Surrogate-model predictions

ML-r2SCAN+rVV10 predicts that P-3m1 ZrS2(0001) on Fm-3m PbSe(100) has an interfacial work of separation of 0.37 J/m².
ML-r2SCAN+rVV10 gives Im-3m Nb(110) on P-4m2 Ga2AsP(001) [zincblende (100)] (remark: this method failed a lab check: work of separation) an interfacial work of separation of 3.02 J/m².
ML-r2SCAN+rVV10 predicts that cubic RhSi(100) on trirutile MgTa2O6(100) (remark: this method failed a lab check: work of separation) has an interfacial work of separation of 0.9 J/m².
ML-r2SCAN+rVV10 gives orthorhombic PtSi(011) on orthorhombic Cs2Se3(110) (remark: this method failed a lab check: work of separation) an interfacial work of separation of 0.83 J/m².
ML-r2SCAN+rVV10 gives hexagonal CuS(0001) on trigonal Co2AlSi2(01-11) an interfacial work of separation of 1.57 J/m².
ML-r2SCAN+rVV10 gives B2 VTc(110) on cubic ScSe(100) an interfacial work of separation of 2.13 J/m².
ML-r2SCAN+rVV10 gives rhombohedral Ni3C(01-12) on hcp Lu(0001) an interfacial work of separation of 4.25 J/m².
ML-r2SCAN+rVV10 predicts that Fm-3m InTe(111) on R-3m Th3N4(0001) (remark: this method failed a lab check: work of separation) has an interfacial work of separation of 0.68 J/m².
ML-r2SCAN+rVV10 gives cubic K2Pt(111) on cubic YNiBi(100) an interfacial work of separation of 1.05 J/m².
ML-r2SCAN+rVV10 gives the PbF2(111) (fluorite structure)–Bi(0001) interface (remark: this method failed a lab check: a work of adhesion's change between two substrates) an interfacial work of separation of 0.29 J/m².
ML-r2SCAN+rVV10 predicts that cubic Pd3Sn(110) on cubic Ba2MgWO6(110) (remark: this method failed a lab check: work of separation) has an interfacial work of separation of 1.19 J/m².
ML-r2SCAN+rVV10 predicts that P41212 MgAs4(100) on I4/mmm K2HgO2(001) has an interfacial work of separation of 0.49 J/m².